Surrogate-model predictions

Crystal; Method; Interfacial work of separation [J m-2]
Ti5Al2C3(0001) (R-3m) deposited on Pt2B(0001) (P63/mmc); ML-estimated r²SCAN+rVV10; 6.1